| Compound | Symmetry | System | Theory | Remark | Result |
|---|---|---|---|---|---|
| P4/nmm SmSF(001) on Fd-3m MgAl2O4(110) | - | - | ML-r²SCAN+rVV10 with HSE06 band edges | 4f levels left out | VBM of the film relative to the substrate 1.6 eV |
| junction between In0.875Ga0.125As and GaAs0.625P0.375, strained to InP (001) | - | - | ML-HSE06 with spin–orbit coupling | this method failed a lab check | VBM of the first layer relative to the second layer 0.0 eV |
| β-In0.5Ga1.5O3/β-Ga2O3 on β-Al0.75In0.5Ga0.75O3(010) | - | - | an ML model of a dielectric-dependent hybrid with spin–orbit coupling | this method failed a lab check | VBM of the first layer relative to the second layer 0.0 eV |
| CsCl-type TiRe (110)/tetragonal Pr2O2Te (101) | - | - | ML-r²SCAN+rVV10 | this method failed a lab check | W_sep 1.4 J/m2 |
| amorphous 63SiO2·37TiO2 | - | - | ML-r²SCAN+rVV10 | a learned potential made the glass | energy of formation ΔE_f -3.1 eV per atom |
| Hg0.25Zn0.25Mg0.5Se/In0.75Ga0.25As0.75P0.25 on AlP(110) | - | - | ML-HSE06 with spin–orbit coupling | this method failed a lab check | CBM of the second layer relative to the first layer -0.1 eV |
| ScInO4 | Cmmm | - | ML-r²SCAN | without LO-TO splitting | highest phonon wavenumber at q = 0 (without LO–TO splitting) 801 cm-1 |
| InCs3Te3As2 | P-1 | - | ML-r²SCAN | - | bulk modulus 11 GPa |
| Ru4Cu3Ge | Pmmm | neutral Ru-site vacancy (V_Ru), Ru-rich | ML-r²SCAN | - | ΔE_f 0.6 eV |
| ML TiS3 supported on Ca2N | - | - | ML-r²SCAN+rVV10 | - | work of separation without relaxation 2.9 J/m2 |
| Ca3NiAlCO2N | R3m | (10-17) surface | ML-r²SCAN | - | γ_surf 1.2 J/m2 |
| Sc3Hf3C8Bi2 | Pm-3m | (211) slab | ML-PBEsol | - | work function Φ 3.6 eV |
| Li2ZnZr2N4 | R-3m | (0001) surface | ML-r²SCAN | - | ionization potential (IP) 2.7 eV |
| Fe4Si3GeIr8 | P-1 | (101) surface | ML-RPBE | - | E_ads(H) from RPBE -0.5 eV |
| Sc3Al2IrPd3 | P63mc | (0001) surface | ML-r²SCAN | - | work function Φ 3.6 eV |
| AlGa7Sb8 | F-43m | Si-for-Ga substitution (Si_Ga) | ML-r²SCAN+rVV10 with HSE06 band edges | further charges may be stable | charge-state transition level (0/+1) referenced to the VBM 0.9 eV |